- LaAu$_2$Al$_2$ (space group P$\bar{4}$2m): ML-DFT (r2SCAN) predicted band gap 0.00 eV